| Compound | Symmetry | Method | Direction-averaged linear expansion coefficient αL(300 K) computed with the r2SCAN functional [ppm/K] |
|---|---|---|---|
| Sc6Mg2Si4Ge6O31 | Pm, #6 | ML-r2SCAN, quasi-harmonic to first order | 3.2 |